Rough figures, taken from calculations and perturbed at random.

The approximate HSE06 number for the (2-/3-) charge transition level above the VBM of B on the Si site neighboring C on the Si site in beta-N4Si3 is about 4.64 eV.
Using approximate HSE06, we find that the pairing energy (neutral defects, energy cost of separating the pair) for Ta on the Hf site neighboring a H interstitial in ferroelectric orthorhombic HfO2 is about 2.72 eV.
Evaluating the conduction band lineup (PtTeS measured from phosphorene) for PtTeS on phosphorene (remark: unreliable, as it has next to no gap) with approximate r2SCAN+rVV10 with HSE06 band edges gives about -1.1 eV.
The entry for In0.5Al0.5As on (001) In0.5Ga0.5As with Te substitution for As at the interface (1.44·10¹⁴ at./cm²) records the approximate HSE06 energy to transfer the dopant from the In0.5Ga0.5As interior to the interface as about 0.05 eV.
In this work, the energy change on moving the impurity from bulk silicon to the interface for Na in an interfacial interstitial site of the Ge-on-Si(110) heterostructure (1.59·10¹⁴ at./cm²) at the approximate HSE06 level is about -0.38 eV.
For I4/mcm SrS2 (001) on a F-43m GaN (100) substrate, the valence band lineup (SrS2 measured from GaN) expected from approximate r2SCAN+rVV10 with HSE06 band edges is about 0.9 eV.
Next is Si hopping between interstitial positions in wurtzite BeO (P6_3mc, q=+4) (remark: In r2SCAN another form that isn't compact lies up to 0.5 eV below the one that the barrier counts from), where approximate r2SCAN puts the (0 0 1) in-plane migration barrier at about 2.64 eV.
We report the approximate r2SCAN (0 0 1) in-plane migration barrier for Zr migration by the interstitial mechanism in GaN (P63mc, wurtzite, charge +2) as 1.77 eV.
Our approximate HSE06 estimate of the energy change on moving the impurity from bulk silicon to the interface for Cu (interstitial) at the boundary between the Si0.5Ge0.5 layer and the underlying Si(111) (1.95·10¹⁴ at./cm²) (remark: another sort of site lies lower; the alloy is an ordered stand-in) is 0.0 eV.
The predicted energy change on moving the impurity from bulk silicon to the interface for Se substituting for Ge or Si at the Ge/Si(001) heterointerface (1.69·10¹⁴ at./cm²), using approximate r2SCAN, is about -0.02 eV.
The table lists the approximate r2SCAN energy change on moving the impurity from bulk silicon to the interface for Ga_Ge or Ga_Si at the interface between Si and the Si0.75Ge0.25(001) substrate (1.66·10¹⁴ at./cm²) (remark: the alloy is an ordered stand-in) as -0.2 eV.
